Surrogate-model predictions

At the ML-HSE06 level, one As atom in place of a host N atom directly beside Be at a site normally held by Al in wurtzite AlN (remark: shallow levels aren't counted) shows an energy of the +2/+1 transition above the valence band top of 0.98 eV.
According to ML-HSE06, an extra Hf atom between lattice sites in the first coordination shell of one Na atom in an interstitial position in hafnon, HfSiO4 (remark: shallow levels aren't counted) has a transition level above valence band (-2/-3) of 7.01 eV.
According to ML-HSE06, Bi on Si's site next to interstitial Cr in c-Si (remark: shallow levels aren't counted) has a +2/+1 level, VBM-referenced of 0.53 eV.
According to estimated HSE06, N substituting for O paired with Sr in place of one Zn atom in wurtzite ZnO (remark: shallow levels aren't counted) has a (+4/+3) level measured from the valence band maximum of 0.05 eV.
At the surrogate HSE06 level, one F atom in an interstitial position immediately neighbouring a vacancy on the C sublattice in 4H-SiC (remark: shallow levels aren't counted) shows a +1/0 level relative to the VBM of 1.92 eV.
According to ML-HSE06, Sr on the Y sublattice as a nearest neighbour of S occupying one O site in C-type Y2O3 (remark: shallow levels aren't counted) has a thermodynamic charge transition level (+3/+1) from the valence band of 1.34 eV.
At the ML-predicted HSE06 level, Cu substituting for Zr paired with a Be_i interstitial in Hf0.5Zr0.5O2 in hafnia's polar orthorhombic form, with Hf and Zr in alternate (001) planes (remark: shallow levels aren't counted) shows a thermodynamic +2/+1 level above the valence band of 0.5 eV.
According to ML-HSE06, the nearest-neighbour configuration of interstitial N and substitutional C on the N site in wurtzite GaN (remark: shallow levels aren't counted) has a ε(+4/+3) above the valence band maximum of 0.33 eV.